## Mn2RaF6 (P-31m, trigonal)
ML-r2SCAN+U results
effective mass of electrons: 0.51 m_e